Values estimated by a neural network for real and hypothetical materials (not first-principles results).

compound  symmetry  case  method  work function [eV]
iridium germanide Ir5Ge  C2/m, #12  (001) face  ML-r²SCAN  4.88